Machine-learning estimates for possibly hypothetical materials (not first-principles results):

* amorphous Ge0.3Sb0.15Te0.55: ML-r2SCAN+D3 (remark: a learned potential made the glass) formation energy per atom (ΔE_f) 0.03 eV/atom
* amorphous La0.7Al0.2Si0.1O1.55: ML-r2SCAN (remark: a learned potential made the glass) formation energy per atom (ΔE_f) -3.46 eV/atom
* amorphous Sb90Al10 oxide: ML-r2SCAN (remark: a learned potential made the glass) formation energy per atom (ΔE_f) -1.88 eV/atom
* amorphous Ga0.51Ge0.07Se0.21S0.21: ML-r2SCAN+D3 (remark: a learned potential made the glass) formation energy per atom (ΔE_f) -0.52 eV/atom
* amorphous GeOxNy (O:N = 80:20): ML-r2SCAN (remark: a learned potential made the glass) formation energy per atom (ΔE_f) -1.74 eV/atom
* amorphous Si0.47Sr0.29Al0.24O1.59: ML-r2SCAN (remark: a learned potential made the glass) formation energy per atom (ΔE_f) -3.13 eV/atom
* amorphous Sr0.81La0.12Si0.07O1.13: ML-r2SCAN (remark: a learned potential made the glass) formation energy per atom (ΔE_f) -2.90 eV/atom
* amorphous ScSiOxNy (Sc:Si = 74:26, O:N = 76:24): ML-r2SCAN (remark: a learned potential made the glass) formation energy per atom (ΔE_f) -2.93 eV/atom
* amorphous Si0.51Ta0.37Y0.12O2.125: ML-r2SCAN (remark: a learned potential made the glass) formation energy per atom (ΔE_f) -3.03 eV/atom
* amorphous 54SrO–31SiO2–14.9Al2O3 (mol%): ML-r2SCAN (remark: a learned potential made the glass) formation energy per atom (ΔE_f) -3.19 eV/atom
* amorphous Ge0.23Si0.19Te0.18Se0.4: ML-r2SCAN+D3 (remark: a learned potential made the glass) formation energy per atom (ΔE_f) -0.16 eV/atom
* amorphous S14Te86: ML-r2SCAN+D3 (remark: a learned potential made the glass) formation energy per atom (ΔE_f) 0.10 eV/atom
* amorphous Ti0.51Y0.4Si0.09O1.8: ML-r2SCAN (remark: a learned potential made the glass) formation energy per atom (ΔE_f) -3.25 eV/atom
* amorphous 38.3Al2O3–49.6MgO–12Ta2O5 (mol%): ML-r2SCAN (remark: a learned potential made the glass) formation energy per atom (ΔE_f) -3.02 eV/atom
* amorphous Al0.5Sc0.4Sr0.1O1.45: ML-r2SCAN (remark: a learned potential made the glass) formation energy per atom (ΔE_f) -3.36 eV/atom
* amorphous Ge34Si5Te61: ML-r2SCAN+D3 (remark: a learned potential made the glass) formation energy per atom (ΔE_f) 0.05 eV/atom
* amorphous Ge0.04Si0.15Se0.81: ML-r2SCAN+D3 (remark: a learned potential made the glass) formation energy per atom (ΔE_f) -0.16 eV/atom
* amorphous Ga0.15Si0.14Te0.06Se0.65: ML-r2SCAN+D3 (remark: a learned potential made the glass) formation energy per atom (ΔE_f) -0.36 eV/atom
* amorphous Si83Ta17 oxide: ML-r2SCAN (remark: a learned potential made the glass) formation energy per atom (ΔE_f) -2.93 eV/atom
* amorphous Ga0.11Si0.18Sb0.3Te0.26Se0.15: ML-r2SCAN+D3 (remark: a learned potential made the glass) formation energy per atom (ΔE_f) -0.08 eV/atom
* amorphous Ge0.07Sb0.23Se0.62S0.08: ML-r2SCAN+D3 (remark: a learned potential made the glass) formation energy per atom (ΔE_f) -0.12 eV/atom
* amorphous Ge0.15Se0.18S0.67: ML-r2SCAN+D3 (remark: a learned potential made the glass) formation energy per atom (ΔE_f) -0.06 eV/atom
* amorphous Ge0.4Si0.18S0.42: ML-r2SCAN+D3 (remark: a learned potential made the glass) formation energy per atom (ΔE_f) -0.21 eV/atom
* amorphous Ga0.19As0.11Se0.47S0.23: ML-r2SCAN+D3 (remark: a learned potential made the glass) formation energy per atom (ΔE_f) -0.26 eV/atom